Properties predicted by machine learning for materials that may not exist

ML-DFT (r2SCAN) gives Mg2SrSi2O7 in I4/mmm a shear modulus of 118 GPa. ML-r2SCAN+rVV10 gives CePr6Br10 in P6_322 a shear modulus of 17 GPa. ML-DFT (r2SCAN) gives Pd4ZrMg2Ca3F in P-1 a shear modulus of 25 GPa. ML-DFT (r2SCAN) gives Ag4Mg5Sr2 in Immm a shear modulus of 17 GPa. ML-DFT (r2SCAN) predicts that Zn2Ni9Fe in P4/mmm has a shear modulus of 91 GPa. ML-DFT (r2SCAN) gives Al7Mn3Si4 in P-6m2 a shear modulus of 83 GPa. ML-DFT (r2SCAN) gives GeSr6Ca in C2/m a shear modulus of 8 GPa. ML-DFT (r2SCAN) gives Pt7YP2 in I4/mmm a shear modulus of 53 GPa.